| crystal | space group | functional | static k value |
|---|---|---|---|
| RaGa2GeS6 | No. 1 | ML-r2SCAN and HSE06 | 11.9 |
| Hg3BeS4 | Amm2 | ML-r2SCAN meta-GGA | 19.5 |
| LiSbO2 | P-4m2 | ML-r2SCAN meta-GGA | 8.9 |
| Ga10SiSn2O21 | No. 2 | ML-r2SCANh | 10.4 |
| K2Nb3VO11 (potassium niobium vanadium oxide) | No. 1 | ML-B3LYP | 38.1 |
| LiFePuO6 (lithium iron plutonium oxide) | No. 102 | ML-r2SCAN and HSE06 | 18.8 |
| Cu2MgSiTeSe3 | No. 8 | ML-r2SCAN meta-GGA | 9.7 |
| NaBS2 | No. 167 | ML-r2SCAN meta-GGA | 8.3 |